ML-RPBE predicts that PdTe3(001) surface (P2/m) has an adsorption energy of H by RPBE of 0.49 eV.

an ML model of the study of adsorption in HSE06 (starting from r2SCAN's structures) predicts that Co24Ir5(100) surface (I-43m) has an adsorption energy of H by HSE06 of -0.76 eV.

ML-RPBE predicts that gamma′-AlCo3(111) surface has an adsorption energy of O by RPBE of -0.26 eV.

an ML model of the study of adsorption in HSE06+D4 (starting from r2SCAN's structures) gives Mg16PS15(011) surface (Fmm2) an adsorption energy of O by HSE06+D4 of -0.63 eV.

an ML model of the study of adsorption in HSE06+D4 (starting from r2SCAN's structures) predicts that K2Cu8Ge3Se7O6(010) surface (Cc) has an adsorption energy of O by HSE06+D4 of 2.19 eV.

ML-DFT-r2SCAN gives Sr2PuIn8Pd3(01-12) surface (R-3m) an adsorption energy of O by r2SCAN of -1.29 eV.

ML-RPBE gives Ba2RhAl(0001) surface (P63/mmc) an adsorption energy of N by RPBE of -0.32 eV.

an ML model of the study of adsorption in HSE06+D4 (starting from r2SCAN's structures) predicts that MgPd3Sn2(001) surface (P212121) has an adsorption energy of H by HSE06+D4 of -0.13 eV.

an ML model of the study of adsorption in HSE06+D4 (starting from r2SCAN's structures) predicts that Ta3In2C(110) surface (P4132) has an adsorption energy of CH3 by HSE06+D4 of -0.52 eV.

ML-BEEF-vdW, on RPBE's structures predicts that Ni4AlGe3(100) surface (Pmmm) has an adsorption energy of S by BEEF-vdW of -1.26 eV.

an ML model of the study of adsorption in HSE06+D4 (starting from r2SCAN's structures) predicts that TiTc2Te(110) surface (Fm-3m) has an adsorption energy of O by HSE06+D4 of -1.71 eV.

an ML model of the study of adsorption in HSE06+D4 (starting from r2SCAN's structures) predicts that MgH19C23NO8(100) surface (I4) has an adsorption energy of S by HSE06+D4 of 0.17 eV.

ML-DFT-r2SCAN gives BaHfGe3(101) surface (I4mm) an adsorption energy of CO by r2SCAN of -1.55 eV.

ML-DFT-r2SCAN gives Pt2CuSn2(10-11) surface (P-3m1) an adsorption energy of H by r2SCAN of -0.08 eV.

an ML model of the study of adsorption in HSE06+D4 (starting from r2SCAN's structures) predicts that In2Ge(01-1) surface (P-1) has an adsorption energy of O by HSE06+D4 of 0.50 eV.

ML-DFT-r2SCAN gives TiSb3Ge4(011) surface (Pm) an adsorption energy of OH by r2SCAN of -0.97 eV.

ML-RPBE predicts that AuZr3S6(0001) surface (P-3m1) has an adsorption energy of H by RPBE of 0.46 eV.

an ML model of the study of adsorption in HSE06+D4 (starting from r2SCAN's structures) predicts that the (10-1) surface of Sr2Ta2Zn5CdSe2O11 (P-1) has an adsorption energy of S by HSE06+D4 of 0.28 eV.

ML-DFT-r2SCAN gives TaMoSi(110) surface (Pnma) an adsorption energy of O by r2SCAN of -2.18 eV.

ML-RPBE gives the (0001) surface of TlCuZn10S12 (P3) an adsorption energy of OH by RPBE of 0.82 eV.

an ML model of the study of adsorption in HSE06+D4 (starting from r2SCAN's structures) predicts that the (001) surface of Sc2NiAs (Amm2) has an adsorption energy of O by HSE06+D4 of -2.09 eV.

ML-RPBE predicts that YGe2(010) surface (Cmcm) has an adsorption energy of OH by RPBE of -1.14 eV.

an ML model of the study of adsorption in HSE06+D4 (starting from r2SCAN+rVV10's structures) gives Ac3Zr2As3(0001) surface (P63/mcm) an adsorption energy of CH3 by HSE06+D4 of -0.45 eV.

ML-RPBE gives CaMn4O5(120) surface (I-4) an adsorption energy of H by RPBE of 0.13 eV.